An In-on-Ge substitution in zinc germanate (Zn2GeO4) (No. 62) was studied in an ML model of the study of a defect (r²SCAN, against HSE06's band edges, with one trapped carrier's self-interaction removed) (remark: further charges may be stable), where its defect formation enthalpy at mid-gap EF under the growth conditions most favourable to the defect equals 2.65 eV.

Within ML-PBEsol+U, Ag3(AsO4)2 (No. 110) (remark: without LO-TO splitting) is found to have a highest Γ-point phonon frequency of 829 cm-1.

Ca7Ir20B14 (No. 69) was studied in ML-r2SCAN, where its bulk modulus B equals 221 GPa.

Within ML-r²SCAN+rVV10, the Al(111)/Mo5Si3(101) interface (remark: this method failed a lab check) is found to have an interface separation energy of 3.24 J/m2.

The (001) surface of Li2Cu4S3 (C2/m) (from the bulk band edges) was studied in ML-HSE06, where its ionization energy equals 4.48 eV.

the β-Al0.75In0.25GaO3/β-Al0.5Ga1.5O3 interface, pseudomorphic on β-Al0.75Ga1.25O3(010) was studied in an ML model of a dielectric-dependent hybrid + SOC (remark: this method failed a lab check), where its conduction band offset (β-Al0.5Ga1.5O3 relative to β-Al0.75In0.25GaO3) equals 0.01 eV.

barium metaphosphate (BaP2O6) (No. 20) was studied in ML-r2SCAN (remark: without LO-TO splitting), where its highest Γ-point phonon frequency equals 1263 cm-1.

amorphous Cr15P18Nb46Se21 was studied in ML-r²SCAN+rVV10 (remark: a learned potential made the glass), where its formation energy per atom equals -0.52 eV atom⁻¹.

Cd and Ge on each other's sites in Cd2GeP4 (Pnma) (charge: 0) was studied in ML-r2SCAN, where its ΔE for site exchange of a nearby atom pair equals 1.89 eV.

a-HfS4 was studied in ML-r²SCAN+rVV10 (remark: a learned potential made the glass), where its E equals 26.8 GPa.

amorphous silicon lanthanum oxide (La/(Si+La) = 0.26) was studied in an ML model of a learned potential, where its density (d) equals 3.32 g cm⁻³.

the BaPdS2 (130) surface (No. 63) (from the bulk band edges) was studied in ML-HSE06, where its ionization energy equals 4.95 eV.